formula; method; remark; Young's modulus [GPa]
a-W-Si-Nb (25 at.% Si and 22 at.% Nb, balance W); ML-r2SCAN meta-GGA; "a learned potential made the glass; the modulus is about 15% above a fully relaxed glass's"; 215